Surrogate-model predictions

polar orthorhombic HfO₂ in Pca2₁, no. 29, carbon on the hafnium site next to tungsten on the hafnium site by ML-HSE06 (remark: shallow levels aren't counted) -> (3+/2+) defect level above the top of the valence band 0.61 eV
HfSiO4 in I41/amd, As on Si's site next to Ta on Si's site by ML-estimated HSE06 -> pairing energy for (As_Si-Ta_Si)′ formed from As_Si′ + Ta_Si× (> 0 is attractive) 0.6 eV
tetragonal SnO in P4/nmm, no. 129, Pdᵢ migration, charge state 0 by ML-estimated r2SCAN -> migration barrier 0.62 eV
bixbyite Sc₂O₃ in Ia3̄, no. 206, Sbᵢ migration, charge state +3 by ML-r2SCAN -> migration barrier 1.87 eV
diamond-cubic Ge, substitutional palladium next to substitutional antimony by surrogate HSE06 -> pairing energy for (Pd_Ge-Sb_Ge)× formed from Pd_Ge′ + Sb_Ge• (> 0 is attractive) 0.49 eV
monoclinic ZrO2 in P21/c, Ta on Zr's site next to interstitial Li by estimated HSE06 (remark: shallow levels aren't counted) -> (+/0) defect level above the top of the valence band 4.9 eV
alpha-Al2O3 in R-3c, I on O's site next to Mg on Al's site by ML-predicted HSE06 (remark: shallow levels aren't counted) -> (4+/2+) defect level above the top of the valence band 0.39 eV
beta-Ga₂O₃, carbon on the oxygen site next to sodium on the gallium site by ML-predicted HSE06 -> pairing energy for (C_O-Na_Ga)′′ formed from C_O× + Na_Ga′′ (> 0 is attractive) -0.55 eV
MgO in Fm-3m, Cu on Mg's site next to a vacancy of Mg by estimated HSE06 (remark: shallow levels aren't counted) -> (+/0) defect level below the bottom of the conduction band 6.09 eV
α-quartz GeO₂ in P3₁21, no. 152, Luᵢ migration, charge state +3 by ML-estimated HSE06 -> migration barrier 0.69 eV
wurtzite BeO in P6₃mc, no. 186, Tiᵢ migration, charge state +1 by ML-estimated r2SCAN -> migration barrier 1.5 eV
beta-Si₃N₄, phosphorus on the silicon site next to sulfur on the nitrogen site by estimated HSE06 (remark: shallow levels aren't counted) -> (2+/0) defect level above the top of the valence band 2.56 eV